Compound & Symmetry & System & Theory & Remark & Result \\
\hline
K$_3$Mg$_2$F$_7$(001) surface & No. 139 & - & ML-DFT (r2SCAN) & - & valence band maximum below the vacuum level 6.66 eV \\
Cs$_2$As$_3$ & No. 69 & - & ML-HSE06 with spin-orbit coupling & - & predicted energy band gap 1.06 eV \\
amorphous Co$_{56}$Ti$_{28}$Si$_4$B$_{12}$ (at.%) & - & - & ML-DFT (r2SCAN) & a learned potential made the glass; the modulus is about 15% above a fully relaxed glass's & Young's modulus of elasticity 163 GPa \\
Mg$_3$TaPt$_4$ & No. 123 & - & ML-DFT (r2SCAN) & - & rigidity modulus 75 GPa \\
WMoSi & P-62m & - & ML-DFT (r2SCAN) & - & predicted energy band gap 0.00 eV \\
Tl2FeSe2 & Ibam & - & ML-r²SCAN+rVV10 & - & predicted energy band gap 0.52 eV \\
1L-PbI$_2$/Au (100) interface & - & - & ML-r²SCAN+rVV10 with HSE06 band edges & this method failed a lab check & Φ$_{Bn}$ 0.24 eV \\
Li$_2$HgSiSe$_4$ & No. 82 & - & ML-G0W0 with spin-orbit coupling & - & predicted energy band gap 3.09 eV \\
CuAl$_2$/InGaP$_2$ (110) interface & - & - & ML-r²SCAN with HSE06 band edges & this method failed a lab check & Φ$_{Bn}$ 0.80 eV \\
Cd2B2O7 & Ima2 & - & ML-DFT (r2SCAN) & - & conduction-band effective mass 0.95 m_e \\
amorphous Fe$_{65}$Ta$_{19}$B$_{16}$ (at.%) & - & - & ML-DFT (r2SCAN) & a learned potential made the glass & density 10.10 g/cm^3 \\
amorphous Co71Fe21Nb8 & - & - & ML-DFT (r2SCAN) & a learned potential made the glass & density 8.64 g/cm^3 \\
Ti6Ir5Ga & C2/m & (001) surface & ML-DFT (r2SCAN) & - & work function 4.21 eV \\
amorphous Si$_{25}$Te$_{18}$S$_{57}$ (at.%) & - & - & ML-r²SCAN+rVV10 & a learned potential made the glass & density 2.70 g/cm^3 \\
C8H14F3TcS & P-1 & - & ML-hybrid DFT (HSE06) & - & predicted energy band gap 3.59 eV \\
Y$_2$Zn$_3$Cu$_3$Ir$_5$Au$_9$ & No. 156 & - & ML-DFT (r2SCAN) & - & plasma energy ħω_p 3.86 eV \\
CaAg2S2 & P-3m1 & - & ML-r²SCAN and r²SCAN+rVV10 & - & low-frequency dielectric constant 14.0 \\
Al$_{0.6875}$Ga$_{0.3125}$As$_{0.75}$P$_{0.25}$/Al$_x$Ga$_{1-x}$As (x = 0.3125) interface, coherently strained to (001)-oriented GaAs & - & - & ML-HSE06+SOC & this method failed a lab check & electron barrier from the first layer into the second layer 0.10 eV \\
amorphous Pb$_{0.52}$Al$_{0.48}$O$_{0.75}$N$_{0.32}$ & - & - & ML-r²SCAN+rVV10 & a learned potential made the glass & ΔE$_{form}$ -1.87 eV/atom \\
SrLa$_2$FeO$_5$ & No. 62 & - & ML-hybrid DFT (HSE06) & - & predicted energy band gap 2.64 eV \\
HgMoS2 & R3m & - & ML-r²SCAN+rVV10 & - & rigidity modulus 22.8 GPa \\
Sc$_6$Cu$_5$B & No. 71 & - & ML-DFT (r2SCAN) & - & predicted energy band gap 0.00 eV \\
amorphous GaNbO4 on Ge & - & - & ML-r²SCAN with hybrid band edges & a learned potential made the glass; this method failed a lab check & electron barrier from the semiconductor into the insulator 1.40 eV \\
cubic RuAl (100)/orthorhombic SnS (100) contact & - & - & ML-r²SCAN+rVV10 with HSE06 band edges & this method failed a lab check & Φ$_{Bn}$ 0.26 eV \\